Machine-learning estimates, not calculations

VFeSb(100) [F-43m] on top of Ba2MgWO6(100) [Fm-3m]
functional: ML-r2SCAN+rVV10
work of separation: 2 J/m²

CoGa3(001) [P4_2/mnm] on top of Ti2C(100) [Fd-3m]
functional: ML-r2SCAN+rVV10
work of separation: 3.15 J/m²

Fm-3m Ir(110) on Pbam Ca2SnO4(101)
functional: ML-r2SCAN+rVV10
remark: this method failed a lab check: work of separation
work of separation: 1.81 J/m²

Fm-3m Na2O(111) on Pnma Ca3AsN(110)
functional: ML-r2SCAN+rVV10
work of separation: 0.83 J/m²

Pnma LaFeO3(110) on R-3m CaCN2(01-12)
functional: ML-r2SCAN+rVV10
work of separation: 0.84 J/m²

I4/mcm Zr2Si(001) on I4/mmm Ba2ZrO4(001)
functional: ML-r2SCAN+rVV10
remark: this method failed a lab check: work of separation
work of separation: 1.33 J/m²

LaRh2(110) [Fd-3m] on top of Ni3N(10-11) [P6_322]
functional: ML-r2SCAN+rVV10
work of separation: 3.55 J/m²

Ti3AlN(100) [Pm-3m] on top of HgF2(100) [Fm-3m]
functional: ML-r2SCAN+rVV10
remark: this method failed a lab check: work of separation
work of separation: 3.94 J/m²